wurtz-stannite Cu2ZnSiS4 (110) with a cubic CdS (110) overlayer
functional: ML-r²SCAN+rVV10 with HSE06 band edges
valence band offset of CdS with respect to Cu2ZnSiS4: -1.0 eV

monoclinic AlGa3N4 (010) [wurtzite (11-20)] with an orthorhombic BaMgF4 (010) overlayer
functional: ML-r²SCAN+rVV10 with HSE06 band edges
valence band offset of BaMgF4 with respect to AlGa3N4: -4.6 eV

Fm-3m LiF(100) on P4bm Ba2TiSi2O8(100)
functional: ML-r²SCAN+rVV10 with HSE06 band edges
valence band offset of LiF with respect to Ba2TiSi2O8: -1.8 eV

tetragonal CuAlSe2 (103) with a trigonal Se (10-10) overlayer
functional: ML-r²SCAN+rVV10 with HSE06 band edges
valence band offset of Se with respect to CuAlSe2: 0.1 eV

chalcopyrite CaGeN2 (001) with a cubic KMgF3 (100) overlayer
functional: ML-r²SCAN+rVV10 with HSE06 band edges
valence band offset of KMgF3 with respect to CaGeN2: -4.5 eV

rhombohedral KYS2 (0001) with a chalcopyrite MgGeAs2 (001) overlayer
functional: ML-r²SCAN+rVV10 with HSE06 band edges
valence band offset of MgGeAs2 with respect to KYS2: -0.4 eV

Pnma GeS(100) on P21 HfZrO4(001) [ferroelectric hafnia (100)]
functional: ML-r²SCAN+rVV10 with HSE06 band edges
valence band offset of GeS with respect to HfZrO4: 3.5 eV

rock-salt KI (100) with an orthorhombic La3TaO7 (110) overlayer
functional: ML-r²SCAN+rVV10 with HSE06 band edges
valence band offset of La3TaO7 with respect to KI: 0.0 eV

orthorhombic Sr2Ge (100) with a cubic C (111) overlayer
functional: ML-r²SCAN+rVV10 with HSE06 band edges
valence band offset of C with respect to Sr2Ge: -1.2 eV

cubic PbTiO3 (100) with an orthorhombic LiC (101) overlayer
functional: ML-r²SCAN+rVV10 with HSE06 band edges
valence band offset of LiC with respect to PbTiO3: -0.8 eV

F-43m Li2AgSb(110) on I-42d CdSnAs2(101)
functional: ML-r²SCAN+rVV10 with HSE06 band edges
valence band offset of Li2AgSb with respect to CdSnAs2: 0.8 eV

chalcopyrite-type CuPN2 (100) with a cubic RbF (100) overlayer
functional: ML-r²SCAN+rVV10 with HSE06 band edges
valence band offset of RbF with respect to CuPN2: -2.6 eV

zinc-blende AlSb (110) with an orthorhombic Sb2Se3 (100) overlayer
functional: ML-r²SCAN+rVV10 with HSE06 band edges
valence band offset of Sb2Se3 with respect to AlSb: -0.8 eV

rhombohedral Ge4As2Te7 (0001) with a cubic CaO (100) overlayer
functional: ML-r²SCAN+rVV10 with HSE06 band edges
valence band offset of CaO with respect to Ge4As2Te7: -1.1 eV

P-3m1 PtS2(0001) on R3m MoS2(0001)
functional: ML-r²SCAN+rVV10 with HSE06 band edges
valence band offset of PtS2 with respect to MoS2: -0.2 eV

cubic Th3P4 (100) with a rock-salt LiH (100) overlayer
functional: ML-r²SCAN+rVV10 with HSE06 band edges
valence band offset of LiH with respect to Th3P4: -1.5 eV

trigonal Te (10-10) with a chalcopyrite AgInTe2 (110) overlayer
functional: ML-r²SCAN+rVV10 with HSE06 band edges
valence band offset of AgInTe2 with respect to Te: -0.3 eV

I4mm BaSrTi2O6(100) [perovskite (110)] on P3121 GaAsO4(01-12)
functional: ML-r²SCAN+rVV10 with HSE06 band edges
valence band offset of BaSrTi2O6 with respect to GaAsO4: 1.7 eV

scheelite-type SrZnF4 (001) with a tetragonal InGaSb2 (100) [zincblende (110)] overlayer
functional: ML-r²SCAN+rVV10 with HSE06 band edges
valence band offset of InGaSb2 with respect to SrZnF4: 5.9 eV

Fm-3m LiI(110) on Fd-3m Si(110)
functional: ML-r²SCAN+rVV10 with HSE06 band edges
valence band offset of LiI with respect to Si: -2.0 eV

rhombohedral B6P (10-11) with a zircon-type ZrSiO4 (100) overlayer
functional: ML-r²SCAN+rVV10 with HSE06 band edges
valence band offset of ZrSiO4 with respect to B6P: -3.0 eV

R-3m CaCN2(11-20) on Fm-3m RbCl(100)
functional: ML-r²SCAN+rVV10 with HSE06 band edges
valence band offset of CaCN2 with respect to RbCl: 2.5 eV

Sc2O2Te (101) [I4/mmm] with an orthorhombic KCuO2 (010) overlayer
functional: ML-r²SCAN+rVV10 with HSE06 band edges
valence band offset of KCuO2 with respect to Sc2O2Te: -2.7 eV

P-421m BaSe3(001) on Cmme Pb2OClF(010)
functional: ML-r²SCAN+rVV10 with HSE06 band edges
valence band offset of BaSe3 with respect to Pb2OClF: 0.8 eV

wurtz-kesterite Ag2ZnSiS4 (010) with a pyrite-type RuSe2 (100) overlayer
functional: ML-r²SCAN+rVV10 with HSE06 band edges
valence band offset of RuSe2 with respect to Ag2ZnSiS4: 0.4 eV

R3m RbIO3(11-20) on Fdd2 PdF4(110)
functional: ML-r²SCAN+rVV10 with HSE06 band edges
valence band offset of RbIO3 with respect to PdF4: 1.3 eV

cubic GaP (110) with a tetragonal CuInSe2 (101) overlayer
functional: ML-r²SCAN+rVV10 with HSE06 band edges
valence band offset of CuInSe2 with respect to GaP: 0.2 eV

P-3m1 CaCd2Sb2(10-11) on Pnma GdScO3(100)
functional: ML-r²SCAN+rVV10 with HSE06 band edges
remark: 4f levels left out
valence band offset of CaCd2Sb2 with respect to GdScO3: 3.6 eV

P42/mmc PtS(101) on Pnma NdBO3(011)
functional: ML-r²SCAN+rVV10 with HSE06 band edges
remark: 4f levels left out
valence band offset of PtS with respect to NdBO3: 1.8 eV

monoclinic Ga2O3 (100) with a tetragonal LaOF (100) overlayer
functional: ML-r²SCAN+rVV10 with HSE06 band edges
valence band offset of LaOF with respect to Ga2O3: 0.7 eV

trigonal Hf2N2S (0001) with a half-Heusler TaRuSb (110) overlayer
functional: ML-r²SCAN+rVV10 with HSE06 band edges
valence band offset of TaRuSb with respect to Hf2N2S: 1.0 eV

tetragonal AlInAs2 (001) [zincblende (100)] with a monoclinic As2Te3 (001) overlayer
functional: ML-r²SCAN+rVV10 with HSE06 band edges
valence band offset of As2Te3 with respect to AlInAs2: 0.1 eV